Predictions of a model fitted to DFT for known or invented materials (not first-principles results)

Calculations on Ta4Al2Mo9W12 (P42/mmc) with ML-r2SCAN meta-GGA yield a bulk over shear modulus of 2.08. With ML-r2SCAN meta-GGA, we obtain for Zr4PdAg (Cmmm) a reflectance (550 nm) of 61.4 %. With ML-r2SCAN+U, we obtain for CuMn2(AsO4)2 (P-1) a density of 4.52 g/cm³. Calculations on Bi2CuAg (Pmn21) with ML-r2SCAN meta-GGA yield a width of hyperbolic range of 0.000 eV.